Estimates only: a machine-learned model predicted what each named method would give, and no value below is a calculation or measurement. Some random noise has been added.

The ML-estimated r2SCAN segregation energy per dopant atom for a single Bi atom replacing Ge at the plane of contact between Sc3Si5 (AlB2 type with ordered vacancies) and Ge(001) (remark: an idealized interface) is -1.01 eV.
With ML-estimated r2SCAN, the interface segregation energy (referenced to the dopant inside the semiconductor, negative if the best interface site attracts it) for the Ti interstitial at the junction of amorphous Sc0.9Al0.1O1.5 and Si(001) (remark: an idealized interface; a learned potential made the glass) is -3.12 eV.
In this work, the segregation energy (final minus initial energy as the dopant leaves the semiconductor interior for the best interface site) for an extra Na atom between lattice sites at the boundary between Si(001) and a film of RhSi (remark: an idealized interface) at the ML-estimated r2SCAN level is -2.41 eV.
Checked the ML-estimated r2SCAN segregation energy (negative when the best interface site is more stable than a site inside the semiconductor) for Nb3Sn (relaxed from COD 1523423) on Si(110) with one Cu atom in an interstitial position at the interface (remark: an idealized interface) and got about -1.76 eV.
With ML-estimated r2SCAN, the interfacial dopant segregation energy for a substitutional In atom in the interfacial region of Mo8P5 (relaxed from COD 1527600)/Ge(001) (remark: an idealized interface) is -0.7 eV.
Density functional theory with ML-estimated r2SCAN puts the interface segregation energy for the Ru (hcp)/Si(111) interface with the Cl_i defect (remark: an idealized interface) at -3.53 eV.
